# Learned estimates of DFT results for materials that may not exist

Compound  Symmetry  Theory  ΔE_H2O* (r2SCAN) [eV]
CuNiLa(101)  Pnma  ML-r²SCAN  -0.75